# Approximate values from a learned model for materials that may not exist (not simulated directly)

Calculations on SrMnAlIn9Ag4Rh [P4mm] with ML-DFT (r2SCAN) yield a plasma frequency of 4.57 eV.
Calculations on glassy Fe75Cr7Co6B12 (at.%) with ML-DFT (r2SCAN) (remark: a learned potential made the glass) yield a formation energy of 0.12 eV/atom.
Calculations on RbGe3As3 [C2/c] (at 300 K) with ML-DFT (r2SCAN) yield an isotopically pure lattice thermal conductivity of 1.84 W/(m K).
Calculations on In0.1875Al0.625Ga0.1875N/Al0.4375Ga0.5625N on GaN(0001) with ML-HSE06 + spin-orbit coupling (remark: this method failed a lab check) yield a hole barrier from the first layer into the second of 0.06 eV.